Rough figures, taken from calculations and perturbed at random

Within approximate HSE, a Ti–H defect pair (Ti_{Al}–H_{i}) in alpha-Al2O3 is found to have an association energy (positive means attraction) for Ti_{Al}⁺ + H_{i}⁺ → (Ti_{Al}-H_{i})²⁺ of -0.52 eV.
Within approximate HSE, an Al–F defect pair (Al_{Hf}–F_{i}) in monoclinic HfO2 in P2_1/c, #14 (remark: Al_Hf–F_i(0) can rearrange into a lower defect; Al_Hf–F_i can rearrange into a lower defect; the host may rearrange around F_i(0); F_i can rearrange into a lower defect) is found to have an association energy (positive means attraction) for Al_{Hf}⁰ + F_{i}⁰ → (Al_{Hf}-F_{i})⁰ of 2.23 eV.
Within approximate HSE, C on O's site next to Ga on Si's site in α-quartz SiO2 in P3221 (remark: C_O–Ga_Si(+1) has rearranged away from the named sites; C_O–Ga_Si can rearrange into a lower defect) is found to have an association energy (positive means attraction) for E_F = E_v + E_g/2 of 0.62 eV.
Within approximate HSE, an Au–C defect pair (Au_{Si}–C_{i}) in diamond cubic Si in Fd-3m, #227 (remark: Au_Si–C_i(+1) can rearrange into a lower defect; Au_Si–C_i can rearrange into a lower defect) is found to have an association energy (positive means attraction) for Au_{Si}⁰ + C_{i}⁺ → (Au_{Si}-C_{i})⁺ of 1.47 eV.
Ca on Ga's site next to interstitial Li in wurtzite GaN in P63mc was studied in approximate HSE, where its association energy (positive means attraction) for Ca_{Ga}⁻ + Li_{i}⁺ → (Ca_{Ga}-Li_{i})⁰ equals 0.88 eV.
B on C's site next to interstitial H in 3C-SiC in F-43m was studied in approximate HSE, where its association energy (positive means attraction) for neutral pair from neutral constituents equals 3.35 eV.
A Cl–Ta defect pair (Cl_{O}–Ta_{Zr}) in monoclinic ZrO2 was studied in approximate HSE, where its association energy (positive means attraction) for Cl_{O}⁻ + Ta_{Zr}⁰ + e⁻ → (Cl_{O}-Ta_{Zr})²⁻ equals 1.09 eV.